Surrogate-model predictions

ML-r2SCAN+rVV10 gives TiAl(101) deposited on B-terminated ScB2(11−21) (aluminium diboride type) (remark: this method has passed no lab check, and failed one on pairs that react) an interfacial work of separation of 4.28 J/m^2. ML-r2SCAN+rVV10 gives orthorhombic ZnSiN2(100) deposited on trigonal CaZn2As2(10-11) an interfacial work of separation of 1.1 J/m^2.